* CdBe3Se4 [P1], Cd on Se's site: ML-DD-RSH-CAM (remark: further charges may be stable) (0/+) CTL above the VBM 2.50 eV
* Zn7BeTe8O32 [C2], V on O's site: ML-HSE06 (remark: further charges may be stable) (0/+) CTL above the VBM 2.66 eV
* dysprosium silver arsenide Dy3Ag3As4 [I-43d, cubic], Ag self-interstitial: ML-r2SCAN+rVV10 with HSE06 band edges (remark: further charges may be stable; 4f levels left out) (0/+) CTL above the VBM 1.13 eV
* copper platinum sulfide CuPt2S4 [P2/m, monoclinic], substitutional F impurity at the S site: ML-HSE06 (remark: further charges may be stable) (0/+) CTL above the VBM 0.78 eV